Estimates for ideal, clean interfaces

* Be(0001) on NbN(110) (rock salt structure): surrogate r2SCAN+rVV10 (remark: this method has passed no lab check, and failed one on pairs that react) reversible work per unit area to separate the interface into two free surfaces 3 J/m²
* Ta5Ge3(110) [I4/mcm]/Ta2Ni(110) [I4/mcm] stack: surrogate r2SCAN+rVV10 work per unit area to separate the interface into two free surfaces 5.05 J/m²
* WB(001) [I41/amd]/LaZn(111) [Pm-3m] stack: surrogate r2SCAN+rVV10 work per unit area to separate the interface into two free surfaces 2.85 J/m²
* B6O(0001) [R-3m]/LiO(0001) [P63/mmc] stack: surrogate r2SCAN+rVV10 work per unit area to separate the interface into two free surfaces 0.7 J/m²
* Fd-3m NdPt2(111) on C2/c Pd5B2(100): surrogate r2SCAN+rVV10 work per unit area to separate the interface into two free surfaces 3.32 J/m²
* AlSb(110) [F-43m]/Ba2PbO4(001) [I4/mmm] stack: surrogate r2SCAN+rVV10 work per unit area to separate the interface into two free surfaces 1.28 J/m²
* Fm-3m Cu(110) on C2/m AlNbO4(001): surrogate r2SCAN+rVV10 (remark: this method failed a lab check: work of separation) work per unit area to separate the interface into two free surfaces 0.92 J/m²
* Ir(001)/ZnTiO3(10−14): surrogate r2SCAN+rVV10 (remark: this method failed a lab check: a work of adhesion's change between two substrates) reversible work per unit area to separate the interface into two free surfaces 1.54 J/m²